Estimates, from a fitted model

For each compound: ML-estimated band gap E_g [eV]; ML-estimated enthalpy of formation [eV/at.]; ML-estimated Debye temperature θ_D [K]; ML-estimated relative permittivity
Cu0.31Li1.69ZnSnSe4 | 1.5 -0.83 237 9.8
KLiCr₂O₇ | 2.3 -1.92 291 6.9
Cs₄Ge₀.₈Si₀.₂S₄ [P4̄3n] | 3.1 -1.30 139 7.5
Lu₀.₁₈Nd₀.₈₂VO₄ | 3.6 -3.15 396 11.6
Ba0.92Eu0.08Cu2Se2 | 1.6 -1.04 209 16.2
NaPrSe₂ [Fm3̄m] | 2.8 -1.90 238 13.9
Fe2ClN | 1.7 -0.47 311 11.0
PBrO | 4.0 -1.07 170 6.6
CsNdGeS4 | 3.3 -1.52 198 11.1
CdO0.86F0.14 | 2.7 -1.38 311 17.0
CrCd0.8Mn0.2O4 [Cmcm] | 1.9 -1.67 339 9.1
CaNiF₄ | 5.8 -3.20 457 6.4
Na0.002Cu0.008Bi2SeS2 | 0.64 -0.32 186 87
Al₀.₂₁Ga₀.₇₉As | 1.7 -0.46 347 12.4
Rb2HfBr2Cl4 | 4.4 -2.17 151 8.2
PdH₂S₂ | 1.9 -0.23 213 8.5
GdCdPS | 1.9 -1.36 266 17.2
K₁.₈Na₀.₂S₃ | 2.3 -0.96 233 7.2
FeSbS0.95Se0.05 | 0.22 -0.38 468 33.7
LiLaO₂ | 5.3 -3.13 406 25.5
La2Ga2Ag2O7 | 3.0 -2.32 337 19.0
Ga₃SiNa₀.₆Ag₂.₄Se₈ | 2.3 -0.62 204 9.8
SrFeSO | 1.4 -1.94 312 12.2
Sn₀.₄₅Al₀.₅₅O₂ | 4.8 -2.56 658 11.0